| Formula | Space group | Theory | Volume [Å³/atom] |
|---|---|---|---|
| Ti2RhPd9 | P4/mmm | ML-r²SCAN | 14.7 |